Surrogate-model predictions

When the α-Mg3Sb2 (10-11)/InSe (0001) (P-6m2) interface is calculated with ML-estimated r²SCAN+rVV10, the work of interfacial separation is 0.29 J/m^2.
We ran ML-estimated r²SCAN+rVV10 on the Mn5Si3-type Y5Si3 (10-10)/rock-salt ThSe (100) interface and found that its work of interfacial separation is 1.55 J/m^2.
When the monoclinic As2Se3 (010)/tetragonal Dy2O2Te (101) interface is calculated with ML-estimated r²SCAN+rVV10, the work of interfacial separation is 0.49 J/m^2.
We ran ML-estimated r²SCAN+rVV10 on the cubic AlAs (110)/rhombohedral InSe (0001) interface and found that its work of interfacial separation is 0.17 J/m^2.
When the orthorhombic Cu2SnTe3 (101)/tetragonal MoO2 (100) interface is calculated with ML-estimated r²SCAN+rVV10, the work of interfacial separation is 0.57 J/m^2.
When the trigonal MgCl2 (0001)/tetragonal ZrO2 (101) interface is calculated with ML-estimated r²SCAN+rVV10, the work of interfacial separation is 0.35 J/m^2.
When CoAl(110) on NaCl(110) (rock salt structure) is calculated with ML-estimated r²SCAN+rVV10 (remark: this method failed a lab check: a work of adhesion's change between two substrates), the work of separation (WoS) is 0.47 J/m^2.
We ran ML-estimated r²SCAN+rVV10 on the B2 VTc (110)/monoclinic CuAl (11-2) interface and found that its work of interfacial separation is 4.04 J/m^2.
We ran ML-estimated r²SCAN+rVV10 on the bcc Mo (110)/tetragonal Ta3B2 (110) interface and found that its work of interfacial separation is 6.92 J/m^2.
We ran ML-estimated r²SCAN+rVV10 on the mullite-type Bi2Al4O9 (100)/cubic Rb2S (110) interface and found that its work of interfacial separation is 0.9 J/m^2.
When Cr (110)/Ni2B (112) is calculated with ML-estimated r²SCAN+rVV10 (remark: this method has passed no lab check, and failed one on pairs that react), the work of separation (WoS) is 4.52 J/m^2.
When the body-centered tetragonal In (101)/trigonal NiTe2 (0001) interface is calculated with ML-estimated r²SCAN+rVV10, the work of interfacial separation is 0.72 J/m^2.
We ran ML-estimated r²SCAN+rVV10 on the orthorhombic HfSi2 (001)/fcc Al (111) interface and found that its work of interfacial separation is 2.2 J/m^2.
When the rutile RuO2 (110)/bcc V (110) interface is calculated with ML-estimated r²SCAN+rVV10, the work of interfacial separation is 5.64 J/m^2.
When P63/mmc Ti2InN(0001) on Pm-3m CsCl(100) is calculated with ML-estimated r²SCAN+rVV10 (remark: this method failed a lab check: work of separation), the work of interfacial separation is 0.87 J/m^2.
When the hexagonal WC (11-20)/hexagonal perovskite Ba5Nb4O15 (0001) interface is calculated with ML-estimated r²SCAN+rVV10 (remark: this method failed a lab check: work of separation), the work of interfacial separation is 1.97 J/m^2.
We ran ML-estimated r²SCAN+rVV10 on the α-SnWO4 (010)/perovskite YCrO3 (001) interface and found that its work of interfacial separation is 0.73 J/m^2.
When Mg (0001)/Ca-ended CaSnO3 (010) is calculated with ML-estimated r²SCAN+rVV10 (remark: this method failed a lab check: a work of adhesion's change between two substrates), the work of separation (WoS) is 1.05 J/m^2.
We ran ML-estimated r²SCAN+rVV10 on the cubic YSe (100)/defect chalcopyrite ZnIn2Se4 (100) interface (remark: this method failed a lab check: work of separation) and found that its work of interfacial separation is 0.98 J/m^2.
We ran ML-estimated r²SCAN+rVV10 on the hexagonal Tm (0001)/trigonal SnS2 (0001) interface (remark: this method failed a lab check: work of separation) and found that its work of interfacial separation is 3.72 J/m^2.
We ran ML-estimated r²SCAN+rVV10 on CuPd(110) on LiYF4(112) (scheelite structure) (remark: this method failed a lab check: a work of adhesion's change between two substrates) and found that its work of separation (WoS) is 0.5 J/m^2.
We ran ML-estimated r²SCAN+rVV10 on the zinc-blende ZnTe (110)/orthorhombic Sc2Se3 (001) interface and found that its work of interfacial separation is 0.33 J/m^2.
When the β-W (100)/orthorhombic AlGaN2 (010) [wurtzite (10-10)] interface is calculated with ML-estimated r²SCAN+rVV10 (remark: this method failed a lab check: work of separation), the work of interfacial separation is 3.34 J/m^2.
When the cubic Ta3Al2C (110)/CsCl-type YbPd (110) interface is calculated with ML-estimated r²SCAN+rVV10, the work of interfacial separation is 2.9 J/m^2.